Neural-network predictions for real and hypothetical materials (not calculations)

formula	method	remark	work of separation [J/m²]
body-centered tetragonal In (101)/cubic Ag2O (110) stack	ML-r²SCAN+rVV10	this method failed a lab check	1.90
Pm-3n V3Sb(110) on Im-3m Ta(110)	ML-r²SCAN+rVV10	this method failed a lab check	5.14